Surrogate-model predictions

| Formula | Functional | Remark | Work of separation [J/m²] |
|---|---|---|---|
| Fe(110)/tetragonal BaTiO₃(210) junction | surrogate r²SCAN+rVV10 | this method failed a lab check: work of separation | 1.77 |
| TiAl(101)/scheelite-type HfGeO₄(112) stack | surrogate r²SCAN+rVV10 | this method failed a lab check: a work of adhesion's change between two substrates | 2.58 |
| Fm-3m NbC(100) on P42/mnm CoF2(110) | surrogate r²SCAN+rVV10 | this method failed a lab check: work of separation | 1.32 |
| NbTe₂(101̄)/LiPd(101̄1) junction | surrogate r²SCAN+rVV10 | - | 1.17 |
| Cu₃TaTe₄(110)/orthorhombic SrZrO₃(001) junction | surrogate r²SCAN+rVV10 | - | 0.79 |
| HoHg(100)/CdCN₂(011̄2) junction | surrogate r²SCAN+rVV10 | this method failed a lab check: work of separation | 2.25 |
| HoRh(100)/NbAs₂(101̄) junction | surrogate r²SCAN+rVV10 | - | 3.08 |
| R-3m NaTmS2(10-14) on Pnma Ca2Sn(001) | surrogate r²SCAN+rVV10 | - | 1.01 |
| Hf(0001)/rock salt-type KBr(110) stack | surrogate r²SCAN+rVV10 | this method failed a lab check: a work of adhesion's change between two substrates | 0.73 |
| Na(110)/C40-type NbSi₂(112̄1) stack | surrogate r²SCAN+rVV10 | this method has passed no lab check, and failed one on pairs that react | 1.31 |
| RbSmS₂(101̄4)/AgAlTe₂(110) junction | surrogate r²SCAN+rVV10 | - | 0.46 |
| P6/mmm ZrB2(10-11) on Fm-3m YH2(111) | surrogate r²SCAN+rVV10 | - | 2.03 |
| Ru(0001)/Ti₃AlC₂(0001) junction | surrogate r²SCAN+rVV10 | - | 5.5 |
| KPrS₂(101̄4)/Cu₂CdSnTe₄(001) junction | surrogate r²SCAN+rVV10 | - | 0.55 |
| TiO₂(100) (P4₂/mnm)/AlF₃(101̄1) junction | surrogate r²SCAN+rVV10 | - | 1.2 |
| Ba₂HfS₄(110)/rhombohedral MoS₂(0001) junction | surrogate r²SCAN+rVV10 | - | 0.22 |